1. ZnTiO₃ (zinc metatitanate) (R3̄), Hf-on-Ti substitution: ML-DD-RSH-CAM (remark: further charges may be stable) transition level ε(0/+) measured from the VBM 1.03 eV
2. AgIn₅Se₈ (P4̄2m), Cu in an interstitial position: ML-DD-RSH-CAM (remark: further charges may be stable) transition level ε(0/+) measured from the VBM 1.62 eV
3. LiAl₃O₄(OH)₂ (R3m), antisite Al on the Li sublattice: ML-HSE06 (remark: further charges may be stable) transition level ε(0/+) measured from the VBM 5.86 eV
4. GaAlO₃ (Pna2₁), Si-on-Ga substitution: ML-HSE06 (remark: further charges may be stable) transition level ε(0/+) measured from the VBM 5.22 eV
5. Ca3La2Si3O12 (Ia-3d), In on Si's site: ML-HSE06 (remark: further charges may be stable) transition level ε(0/+) measured from the VBM 0.66 eV
6. Ca₁₂CoMn₃Zr₁₆O₄₈ (P1), O vacancy: ML-HSE06 (remark: further charges may be stable) transition level ε(0/+) measured from the VBM 2.62 eV
7. Sr₂MgBiSb (Cmc2₁), O-on-Sb substitution: ML-r2SCAN+rVV10 with HSE06 band edges (remark: further charges may be stable) transition level ε(0/+) measured from the VBM 0.74 eV
8. Ba₂P₂O₆ (P2₁/c), C-on-O substitution: ML-HSE06 (remark: further charges may be stable) transition level ε(0/+) measured from the VBM 2.48 eV
9. α-bismuth arsenate, Cl-on-O substitution: ML-HSE06 (remark: further charges may be stable) transition level ε(0/+) measured from the VBM 3.14 eV
10. BiCu2SbS4 (P3m1), S vacancy: ML-r2SCAN with HSE06 band edges (remark: further charges may be stable) transition level ε(0/+) measured from the VBM 0.69 eV
11. Cu₃NbTe₄ (P4̄3m), H in an interstitial position: ML-DD-RSH-CAM (remark: further charges may be stable) transition level ε(0/+) measured from the VBM 0.55 eV
12. ordered Cd₀.₂₅Zn₀.₇₅Te (P4̄m2), antisite Te on the Cd sublattice: ML-HSE06 (remark: further charges may be stable) transition level ε(0/+) measured from the VBM 0.42 eV
13. CuAsO₄ (C2/m), Mg-on-Cu substitution: ML-r2SCAN+rVV10 with HSE06 band edges (remark: further charges may be stable) transition level ε(0/+) measured from the VBM 0.62 eV
14. CdS (cadmium sulfide) (F4̄3m), In-on-Cd substitution: ML-HSE06 (remark: further charges may be stable) transition level ε(0/+) measured from the VBM 2.09 eV
15. AgBSe2 (I-42d), O on Se's site: ML-r2SCAN+rVV10 with HSE06 band edges (remark: further charges may be stable) transition level ε(0/+) measured from the VBM 0.04 eV
16. K9Rb6Al3In2P10 (P-1), Ta on Al's site: ML-HSE06 (remark: further charges may be stable) transition level ε(0/+) measured from the VBM 1.42 eV
17. Zn(NH₃)TiO₃ (Pna2₁), antisite N on the O sublattice: ML-r2SCAN+rVV10 with HSE06 band edges (remark: further charges may be stable) transition level ε(0/+) measured from the VBM 0.84 eV
18. Nd₆Ge₃Se₁₄ (P3), antisite Se on the Nd sublattice: ML-HSE06 (remark: further charges may be stable; 4f levels left out) transition level ε(0/+) measured from the VBM 0.51 eV
19. Ta₂Pb₃S₈ (Pbam), Ta vacancy: ML-r2SCAN with HSE06 band edges (remark: further charges may be stable) transition level ε(0/+) measured from the VBM 0.58 eV
20. MgP2 (P43212), O on P's site: ML-HSE06 (remark: further charges may be stable) transition level ε(0/+) measured from the VBM 1.09 eV
21. Mg₃Cr₂O₉ (Cmcm), Mg vacancy: ML-r2SCAN with HSE06 band edges (remark: further charges may be stable) transition level ε(0/+) measured from the VBM 1.03 eV
22. Ca₅Sn₂As₆ (Pbam), Sb-on-Sn substitution: ML-DD-RSH-CAM (remark: further charges may be stable) transition level ε(0/+) measured from the VBM 0.62 eV
23. K₂LiNbSe₄ (Fddd), interstitial Nb: ML-HSE06 (remark: further charges may be stable) transition level ε(0/+) measured from the VBM 1.75 eV
24. AlTa3N6 (Ibca), Ta vacancy: ML-r2SCAN with HSE06 band edges (remark: further charges may be stable) transition level ε(0/+) measured from the VBM 1.04 eV